Machine-learned estimates follow: all values approximate what the named method would give, and none is a calculation or measurement. Some random noise has been added.

This section concerns the NiAl(110)/TiO2-terminated SrTiO3(001) (cubic perovskite structure) stack with 6.6 atoms of S per square nanometre between the layers (remark: not checked against measurements), whose relaxed work of adhesion in ML-predicted r2SCAN is 0.24 J/m².
Estimated separation energy per unit area (after relaxation, impurity kept on the side that minimizes the energy) for Zn(0001) deposited over a sheet density of 2.6e14 Cr atoms per cm² on TiO2(110) (rutile structure) (remark: not checked against measurements) (ML-predicted r2SCAN): 1.0 J/m².
When TiAl(101) bonded to PtCoO2(01-12) (delafossite structure) with H at 0.80 monolayer coverage in between (remark: not checked against measurements) is treated with ML-predicted r2SCAN, the interfacial work of separation is 1.52 J/m².
In the ML-predicted r2SCAN description of the interface between Ca(001) and WC-terminated W2C(110) (ζ-Fe2N structure) containing Al at a dose of 1.3e15 cm^-2 (remark: not checked against measurements), the relaxed adhesion energy (work per area to split the interface, minimized over which surface keeps the impurity) is 2.0 J/m².
The value we adopt for the ML-predicted r2SCAN+rVV10 interfacial work of separation of HfO2(210) (polar orthorhombic hafnia structure) covered first with 11.4 P atoms per square nanometre and then with Ag(001) (remark: this method failed a lab check: a work of adhesion's change between two substrates) is 0.9 J/m².
For a system consisting of an interface holding 4.5e14 H atoms per square centimetre between Cr(110) and Zr-terminated SrZrO3(101) (orthorhombic perovskite structure) (remark: not checked against measurements), the ML-predicted r2SCAN relaxed work of separation (cost per unit area of detaching the film, with the impurity on the more favourable face) is 1.2 J/m².
The relaxed interfacial work of separation obtained with ML-predicted r2SCAN+rVV10 for a layer of Pt(111) on a substrate of SnO2(101) (rutile structure) with a sheet density of 6.4e14 N atoms per cm² sandwiched between them (remark: this method failed a lab check: a work of adhesion's change between two substrates) is 0.5 J/m².
The value we adopt for the ML-predicted r2SCAN+rVV10 impurity-modified work of separation of an interface holding a sheet density of 9.4e14 Zr atoms per cm² between Cu3Au(111) and TiO2(110) (rutile structure) (remark: this method failed a lab check: a work of adhesion's change between two substrates) is about 3.54 J/m².
In the case of the Cr(110)/TiB(210) (FeB structure) interface with Cl at 0.42 monolayer coverage (remark: this method has passed no lab check, and failed one on pairs that react), the work of separation (relaxed separated slabs minus the joined interface, per unit area, with the impurity on its preferred side) from ML-predicted r2SCAN+rVV10 is 0.53 J/m².
For Ta-terminated TaB2(0001) (aluminium diboride structure) covered first with 9.1 atoms/nm² of F and then with Cu(001) (remark: not checked against measurements), the relaxed work of separation expected from ML-predicted r2SCAN is about 1.12 J/m².
System: an overlayer of Sr(001) on TiC(001) (rock salt structure) with C at 0.67 monolayer coverage at the buried interface (remark: this method has passed no lab check, and failed one on pairs that react); functional: ML-predicted r2SCAN+rVV10; work of separation (relaxed, with the impurity staying on whichever surface gives the lower energy): 1.5 J/m².
Based on ML-predicted r2SCAN+rVV10, the separation energy per unit area (after relaxation, impurity kept on the side that minimizes the energy) for the NiAl(110)/ReB2(11-20) (rhenium diboride structure) stack with 5.3 atoms/nm² of C between the layers (remark: this method has passed no lab check, and failed one on pairs that react) is estimated at 3.9 J/m².
For the relaxed work of separation of the W(110)/HfO2(110) (polar orthorhombic hafnia structure) stack with S at a coverage of 0.50 ML between the layers (remark: not checked against measurements), ML-predicted r2SCAN yields 0.28 J/m².
With the ML-predicted r2SCAN functional, the work of separation for Pb(001)/RuSi(110) (caesium chloride structure) with H at 1.25 monolayer coverage between film and substrate (remark: not checked against measurements) works out to 0.4 J/m².
The value we adopt for the ML-predicted r2SCAN+rVV10 relaxed work of separation (cost per unit area of detaching the film, with the impurity on the more favourable face) of an interface holding H at 11.4 atoms per nm² between Pd(111) and HfO2(210) (polar orthorhombic hafnia structure) (remark: this method failed a lab check: a work of adhesion's change between two substrates) is 0.8 J/m².
Checked the ML-predicted r2SCAN+rVV10 work of adhesion (energy per area to part the interface into relaxed surfaces, leaving the impurity where the energy is lower) for the Ru(0001)/SrO(001) (rock salt structure) junction incorporating 7.6 H atoms per square nanometre (remark: this method failed a lab check: a work of adhesion's change between two substrates) and got 0.8 J/m².
For an overlayer of Pd(111) on ZrO2(001) (tetragonal zirconia structure) with 10.3 atoms/nm² of O at the buried interface (remark: this method failed a lab check: a work of adhesion's change between two substrates), ML-predicted r2SCAN+rVV10 gives the relaxed work of separation (impurity left on the energetically preferred surface) as 1.0 J/m².
